Surrogate-model predictions.

With ML-DFT (r2SCAN), we obtain for amorphous Sn-S-Se (34 at.% S and 16 at.% Se, balance Sn) (remark: a learned potential made the glass) a static dielectric constant of 27.6. Calculations on CaPb2 (space group P-3m1, trigonal) with ML-DFT (r2SCAN) yield a modulus of rigidity of 16.7 GPa. Calculations on a dilute Nb dopant in zinc (space group P63/mmc, hexagonal) with ML-DFT (r2SCAN) yield an enthalpy of solution from the pure element of 0.44 eV. Calculations on the Cr2AlC(0001)/cubic C(100) interface, fit 3 with ML-r2SCAN+rVV10 with HSE06 band edges (remark: this method failed a lab check) yield a φ_Bn of 4.26 eV.